Machine-learning estimates, not calculations

With ML-r²SCAN+rVV10, we obtain for La(111) on Al2O3(01−12) (corundum structure) (remark: this method failed a lab check: a work of adhesion's change between two substrates) a work of separation of 1.57 J/m².
With ML-r²SCAN+rVV10, we obtain for RuSb₂(101) with a PtTe(0001) overlayer (remark: this method failed a lab check: work of separation) a work of separation of 1.09 J/m².
With ML-r²SCAN+rVV10, we obtain for Ni₃B(010) with a body-centered cubic W(111) overlayer a work of separation of 5.81 J/m².
Calculations on Te₂O₅(101̄) with a PdF₄(100) overlayer with ML-r²SCAN+rVV10 yield a work of separation of 0.92 J/m².
Calculations on Pm-3m VIr3(100) on F-43m BN(110) with ML-r²SCAN+rVV10 (remark: this method failed a lab check: work of separation) yield a work of separation of 3.17 J/m².
With ML-r²SCAN+rVV10, we obtain for I4/mmm Pt2Si(100) on Cmcm YGe(010) a work of separation of 2.75 J/m².
Calculations on cubic HfO₂(110) with a SrPo(100) overlayer with ML-r²SCAN+rVV10 yield a work of separation of 0.74 J/m².
With ML-r²SCAN+rVV10, we obtain for LaMg(100) with a CuAl₂(101) overlayer a work of separation of 2.39 J/m².
Calculations on Fm-3m Cu(111) on P63/mmc BaAgP(10-10) with ML-r²SCAN+rVV10 (remark: this method failed a lab check: work of separation) yield a work of separation of 1.17 J/m².
With ML-r²SCAN+rVV10, we obtain for TmMg(110) with a Mo₂C(010) overlayer a work of separation of 3.7 J/m².
With ML-r²SCAN+rVV10, we obtain for ScSi(001) with a NbPd₃(112) overlayer a work of separation of 3.09 J/m².
Calculations on OsAl₂(101) with a Ta(110) overlayer with ML-r²SCAN+rVV10 (remark: this method failed a lab check: work of separation) yield a work of separation of 4.04 J/m².